amorphous Ti0.9Dy0.1O1.95 on monolayer MoSe2; ML-r²SCAN with hybrid band edges (remark: a learned potential made the glass; this method failed a lab check; 4f levels left out); electron tunneling barrier 0.19 eV
Ca19SbCN9Se2 (space group P6_3/mmc, No. 194); ML-DFT (r2SCAN); estimated bandgap energy 1.00 eV
CsBeCl3 (space group C2/m, No. 12); ML-r²SCAN+rVV10; hole effective mass 5.5 mₑ
Cs3BS3 (space group R-3c, No. 167); ML-hybrid DFT (HSE06); estimated bandgap energy 3.55 eV